Rough figures, taken from calculations and perturbed at random

{"compound": "polar orthorhombic HfO2", "space_group": "Pca21", "system": "C_O substitution paired with a La atom occupying a Hf site", "method": "approximate HSE06", "binding energy (positive if they attract) (C_O(-2) + La_Hf(-1) → C_O–La_Hf(-3)) [eV]": -0.82}
{"compound": "wurtzite GaN", "system": "O_N substitution paired with S at a N site", "method": "approximate HSE06", "binding energy (positive if they attract) (O_N(+1) + S_N(+1) + 2 e⁻ → O_N–S_N(0)) [eV]": -0.18}
{"compound": "CuAu-I ordered InGaAs2", "space_group": "P-4m2", "system": "Si_In-V_As pair, an ordered alloy", "method": "approximate HSE06", "binding energy (positive if they attract) (Si_In(+1) + v_As(+1) → Si_In–v_As(+2)) [eV]": -0.61}
{"compound": "4H-SiC", "system": "interstitial H atom with P at a site normally held by C as its nearest neighbour", "method": "approximate HSE06", "association energy for P_C(+1) + H_i(-1) → P_C–H_i(0) [eV]": 1.14}